Machine-learning estimates, not calculations

diamond cubic Si in Fd-3m, Ag on Si's site next to interstitial Mn by estimated HSE => complex binding energy ((Ag_Si-Mn_i)⁰ formed from Ag_Si⁻¹ + Mn_i⁺¹, energy released on pairing) 1.86 eV
wurtzite gallium mononitride in P6_3mc, Ga vacancy adjacent to a Te-on-N substitution (V_Ga–Te_N) by ML-predicted HSE => complex binding energy ((Te_N-V_Ga)⁺¹ formed from Te_N⁺¹ + V_Ga⁰, energy released on pairing) 4.14 eV
cubic boron nitride, P-on-N substitution adjacent to a Be-on-B substitution (P_N–Be_B) by ML-HSE => complex binding energy (EF at the CBM, energy released on pairing) -0.58 eV
monoclinic hafnium dioxide in P2_1/c, O self-interstitial adjacent to an As-on-Hf substitution (O_i–As_Hf) by ML-HSE => complex binding energy ((As_Hf-O_i)⁻¹ formed from As_Hf⁺¹ + O_i⁻², energy released on pairing) 1.02 eV
corundum (aluminium oxide), interstitial Fe adjacent to a Cl-on-O substitution (Fe_i–Cl_O) by ML-estimated HSE => complex binding energy (neutral defects, energy released on pairing) 0.67 eV
cubic scandium(III) oxide, Mg-on-Sc substitution adjacent to an In-on-Sc substitution (Mg_Sc–In_Sc) by estimated HSE => complex binding energy ((In_Sc-Mg_Sc)⁻¹ formed from In_Sc⁰ + Mg_Sc⁻¹, energy released on pairing) 0.03 eV
cubic indium monophosphide in F-43m, interstitial O adjacent to a B-on-In substitution (O_i–B_In) by ML-estimated HSE => complex binding energy (EF at the CBM, energy released on pairing) 0.45 eV
carbon in Fd-3m, interstitial Cr adjacent to O on a lattice site (Cr_i–O_C) by ML-estimated HSE => complex binding energy ((O_C-Cr_i)⁰ formed from O_C⁰ + Cr_i⁰, energy released on pairing) 5.52 eV
CuAu-I ordered InGaAs2 in P-4m2, B on Ga's site next to Y on In's site, an ordered alloy by ML-HSE => complex binding energy (EF at midgap, energy released on pairing) 0.07 eV
zirconium(IV) silicate in I4_1/amd, Zn-on-Zr substitution adjacent to a B-on-Zr substitution (Zn_Zr–B_Zr) by ML-estimated HSE => complex binding energy ((B_Zr-Zn_Zr)⁰ formed from B_Zr⁰ + Zn_Zr⁰, energy released on pairing) 1.07 eV
2H-molybdenum(IV) sulfide, S antisite on the Mo site adjacent to an Al-on-Mo substitution (S_Mo–Al_Mo) by ML-estimated HSE => complex binding energy ((Al_Mo-S_Mo)⁻² formed from Al_Mo⁻² + S_Mo⁰, energy released on pairing) 0.52 eV
beta-trisilicon tetranitride in P6_3/m, interstitial C adjacent to a Ti-on-Si substitution (C_i–Ti_Si) by ML-HSE => complex binding energy (EF at the VBM, energy released on pairing) 0.55 eV
α-quartz GeO2 in P3121, Ca on Ge's site next to In on Ge's site by estimated HSE => complex binding energy ((Ca_Ge-In_Ge)⁻³ formed from Ca_Ge⁻² + In_Ge⁻¹, energy released on pairing) -1.48 eV
monoclinic gallia, W-on-Ga substitution adjacent to a Ge-on-Ga substitution (W_Ga–Ge_Ga) by ML-estimated HSE => complex binding energy ((Ge_Ga-W_Ga)⁺² formed from Ge_Ga⁺¹ + W_Ga⁺¹, energy released on pairing) -0.37 eV
calcium difluoride in Fm-3m, Y-on-Ca substitution adjacent to a Ge-on-Ca substitution (Y_Ca–Ge_Ca) by surrogate HSE => complex binding energy ((Ge_Ca-Y_Ca)⁺¹ formed from Ge_Ca⁰ + Y_Ca⁺¹, energy released on pairing) 0.16 eV
low quartz (silicon(IV) oxide), Te-on-O substitution adjacent to a Sn-on-Si substitution (Te_O–Sn_Si) by surrogate HSE => complex binding energy ((Sn_Si-Te_O)⁺³ formed from Sn_Si⁰ + Te_O⁺² + h⁺, energy released on pairing) 1.96 eV
4H-carborundum in P6_3mc, interstitial Fe adjacent to an As-on-Si substitution (Fe_i–As_Si) by estimated HSE => complex binding energy ((As_Si-Fe_i)⁺¹ formed from As_Si⁺¹ + Fe_i⁰, energy released on pairing) 0.05 eV
wurtzite aluminium nitride in P6_3mc, Y-on-Al substitution adjacent to a N antisite on the Al site (Y_Al–N_Al) by ML-predicted HSE => complex binding energy (neutral defects, energy released on pairing) 0.78 eV
ordered Hf0.5Zr0.5O2 in Pc, O self-interstitial adjacent to a Si-on-Zr substitution (O_i–Si_Zr), alloy with ordered site occupancy by ML-estimated HSE => complex binding energy (EF at the CBM, energy released on pairing) -0.22 eV
disilicon dinitride oxide in Cmc2_1, interstitial Cr adjacent to a N vacancy (Cr_i–V_N) by estimated HSE => complex binding energy ((V_N-Cr_i)⁰ formed from V_N⁻¹ + Cr_i⁺¹, energy released on pairing) 3.53 eV
zinc-blende GaP in F-43m, Ti on Ga's site next to a vacancy of Ga by ML-estimated HSE => complex binding energy ((Ti_Ga-V_Ga)⁻¹ formed from Ti_Ga⁺¹ + V_Ga⁻², energy released on pairing) 0.99 eV
monoclinic ZrO2 in P21/c, Cu on Zr's site next to Te on O's site by estimated HSE => complex binding energy ((Cu_Zr-Te_O)⁻¹ formed from Cu_Zr⁻¹ + Te_O⁰, energy released on pairing) 2.86 eV
diamond-cubic Ge in Fd-3m, P on Ge's site next to interstitial C by surrogate HSE => complex binding energy ((P_Ge-C_i)⁻¹ formed from P_Ge⁺¹ + C_i⁻¹ + e⁻, energy released on pairing) 1 eV
cubic yttrium(III) oxide, interstitial Mn adjacent to a Lu-on-Y substitution (Mn_i–Lu_Y) by ML-predicted HSE => complex binding energy (EF at midgap, energy released on pairing) 0.16 eV
indium gallium zinc oxide in P2/m, interstitial Li adjacent to a La-on-In substitution (Li_i–La_In), alloy with ordered site occupancy by ML-predicted HSE => complex binding energy ((La_In-Li_i)⁺¹ formed from La_In⁰ + Li_i⁺¹, energy released on pairing) 0.1 eV
zinc-blende Si0.5Ge0.5, Si vacancy adjacent to a Sc-on-Ge substitution (V_Si–Sc_Ge), alloy with ordered site occupancy by ML-predicted HSE => complex binding energy ((Sc_Ge-V_Si)⁰ formed from Sc_Ge⁻¹ + V_Si⁺¹, energy released on pairing) 1.46 eV
2H-tungsten(IV) sulfide, W vacancy adjacent to a Cu-on-W substitution (V_W–Cu_W) by ML-predicted HSE => complex binding energy (neutral defects, energy released on pairing) 1.47 eV
cubic gallium monoarsenide, interstitial Cu adjacent to a Ta-on-Ga substitution (Cu_i–Ta_Ga) by estimated HSE => complex binding energy ((Ta_Ga-Cu_i)⁺¹ formed from Ta_Ga⁰ + Cu_i⁺¹, energy released on pairing) 0.44 eV
rutile tin(IV) oxide in P4_2/mnm, Zr-on-Sn substitution adjacent to a C-on-Sn substitution (Zr_Sn–C_Sn) by surrogate HSE => complex binding energy (EF at midgap, energy released on pairing) 0.43 eV
sphalerite (zinc(II) sulfide), interstitial H adjacent to interstitial Cu (H_i–Cu_i) by ML-estimated HSE => complex binding energy (neutral defects, energy released on pairing) 2.58 eV
hexagonal lanthanum(III) oxide in P-3m1, Ge-on-La substitution adjacent to an As-on-O substitution (Ge_La–As_O) by ML-predicted HSE => complex binding energy ((As_O-Ge_La)⁻² formed from As_O⁻¹ + Ge_La⁻¹, energy released on pairing) 1.18 eV